Estimates, from a fitted model

Each compound, then its ML-estimated Debye temperature [K]
AuBrO | 157
CrGeS3 | 293
SbAuO4 | 284
Hf3IrSi | 285
Nb0.68Y0.32 | 199
RhZn3 | 344
MgEuAl | 265
AgRhS2 | 227
Sn2B3Ru2 | 412
GeCdCuS3 | 278
SrTlSi3 | 286
Bi2Pt2Eu | 139
Ni6GaV6 | 416
Mg17Na2 | 380
AuPt3 | 224
Cd9Sn3As10 | 203
PdLaGe3 | 278
LaNi4As12 (Im-3) | 353
Na5O8 | 395
Na3Cu10F23 | 350
Ni3Y2S2 | 342
Co2ZrSi2 | 539
Ba0.85Ir3.76Pt0.24As12 | 303
TaGa1.79V0.21 | 349
AgCuSb | 226
Pd4BaGe12 | 240
Fe2Ba3Ge3O12 | 367
Fe2Yb | 272
WV3 | 331
PPd5Pt | 256
Ge2Ni3Au4 | 213
ZnLiK2IBr4 | 143